formula  space group  system  theory  remark  result
ZrTaN3(111) surface  Ibca, no. 73  from the bulk band edges  ML-r²SCAN  -  ionisation energy 5.66 eV
LuHfB4  P6/mmm  (10-11) surface  ML-r²SCAN  -  electron work function 3.58 eV
Ca3Y2N4(011) surface  P2_12_12_1, no. 19  -  ML-r²SCAN  -  ionisation energy 2.50 eV
non-crystalline Sr0.4Al0.36Si0.24O1.42  -  -  ML-HSE  a learned potential made the glass  predicted bandgap energy with band tails included 5.09 eV
MgTiN2  Cm, no. 8  -  ML-r²SCAN  without LO-TO splitting  maximum zone-center phonon frequency (no LO-TO splitting) 720 cm-1
GaRuB  Pnma, no. 62  -  ML-r²SCAN  -  predicted Eg 0.00 eV
TlPbLaSi3O9(001) surface  P-1, no. 2  -  ML-r²SCAN  -  ionisation energy 5.91 eV
amorphous MgHfO3 on monolayer MoTe2  -  -  ML-r²SCAN with hybrid band edges  a learned potential made the glass; this method failed a lab check  ΔEc (MgHfO3 minus MoTe2) 2.42 eV